ML-DFT (r2SCAN) gives Co4 N3 Th1 Ti1 (Pmmm, #47) a formation energy of -0.7 eV per atom. ML-optB86b-vdW gives Cl2 Ru1 S2 (C2/m, #12) a formation energy of -0.6 eV per atom. ML-DFT (r2SCAN) gives Ba4RuNbO8 (Cmmm) a formation energy of -2.8 eV per atom. ML-r²SCAN+rVV10 predicts that As1 Au3 Bi1 Na4 Ra2 Sb1 (P1, #1) has a formation energy of -0.7 eV per atom. ML-DFT (r2SCAN) gives Ga2 Sn3 Sr1 (Pnma, #62) a formation energy of -0.3 eV per atom. ML-DFT (r2SCAN) predicts that O5 Sc4 (Iba2, #45) has a formation energy of -3.5 eV per atom. ML-r²SCAN+rVV10 predicts that Al1 Cu1 In1 Sc4 Se8 (Pm, #6) has a formation energy of -1.5 eV per atom. ML-DFT (r2SCAN) predicts that As3 Ca2 Ni6 (P-62m, #189) has a formation energy of -0.5 eV per atom.